Machine-learning estimates, not calculations

| Formula | Functional | Remark | W_sep [J/m^2] |
|---|---|---|---|
| P6422 TaSi2(0001) on Pnma SnSe(100) | surrogate r2SCAN+rVV10 | this method failed a lab check: work of separation | 1.11 |
| V(110) (Im-3m) on KPrO2(10-14) (R-3m) | surrogate r2SCAN+rVV10 | this method failed a lab check: work of separation | 1 |
| Sc3InN(100) (Pm-3m) on ZnS(110) (F-43m) | surrogate r2SCAN+rVV10 | this method failed a lab check: work of separation | 1.53 |
| Fd-3m LaNi2(100) on R-3 Pd20Te7(11-20) | surrogate r2SCAN+rVV10 | - | 2.82 |